ordered ScGa2.5Al0.5 [No. 55]
functional: ML-DFT (r2SCAN)
plasma frequency: 6.0 eV

YAu2(SO4)4 [No. 12]
functional: ML-DFT (r2SCAN)
remark: without LO-TO splitting
highest zone-center phonon: 1296 cm-1

InGa2N3 [P21]
functional: ML-GW (G0W0@r2SCAN)
estimated band gap: 2.3 eV

Co7Pd3 [No. 12], (310) face
functional: ML-r2SCAN+rVV10
work function: 4.8 eV

Ta(110) deposited on Nb2C(0001)
functional: ML-r2SCAN+rVV10
remark: this method failed a lab check
work of separation: 5.3 J/m²

Bi2(SO3)3 [P21/c]
functional: ML-HSEsol
formation energy: -1.3 eV/atom

SrCaRhP [No. 38], (122) face
functional: ML-DFT (r2SCAN)
surface energy: 0.7 J/m2

c-BN(001)/Sn interface
functional: ML-r2SCAN with HSE06 band edges
remark: this method failed a lab check
electron barrier: 3.3 eV

Er2Ti2O7 [No. 227], (100) face
functional: ML-RPBE
adsorption energy of O by RPBE: 2.0 eV

LiBF4 [No. 62], (001) face, from the bulk band edges
functional: ML-DFT (r2SCAN)
ionization potential: 10.1 eV

BaTiO3/Y0.5Bi0.5Al0.25Sc0.75O3 on BiLuS3(001)
functional: an ML model of a dielectric-dependent hybrid + SOC
remark: this method failed a lab check
hole barrier from the first layer into the second: -0.7 eV

LiHoSe2 [R-3m], Zr on Ho's site
functional: ML-hybrid DFT (HSE06)
remark: further charges may be stable; 4f levels left out
transition level above valence band (+1/0): 1.9 eV

Ca2Ge3Te5 [No. 115]
functional: ML-DFT (PBEsol)
formation energy: -0.6 eV/atom

NiP3 on InAlAs2(110)
functional: ML-r2SCAN with HSE06 band edges
remark: this method failed a lab check
electron barrier: 0.5 eV

Al3AsS3 [No. 31], temperature: 300
functional: ML-r2SCAN+rVV10
mean lattice thermal conductivity with one isotope of each element at 300 K by the Boltzmann equation in r2SCAN: 17 W/(m K)

C15H16O2S [No. 2]
functional: ML-hybrid DFT (HSE06)
estimated band gap: 4.1 eV